Estimated by a model fitted to DFT

We ran ML-HSE06 hybrid DFT on Re hopping between interstitial positions in silicon carbide (F-43m) (3C, charge state 0) and found that its migration barrier is 1.92 eV.